Approximate values from a learned model for materials that may not exist.

With ML-r²SCAN+rVV10, we obtain for monoclinic RbNaTeSe4 (Cm, no. 8) an enthalpy of formation of -0.66 eV atom⁻¹.

Calculations on monoclinic La2Ir2Si (C2/c, no. 15) with ML-r²SCAN yield an enthalpy of formation of -0.95 eV atom⁻¹.